| Crystal | Symmetry | Method | Birefringence at 589 nm |
|---|---|---|---|
| SmGaTeO$_{6}$ | P$\bar{3}$1c | ML-r2SCAN+U shifted to the HSE06 gap | 0.028 |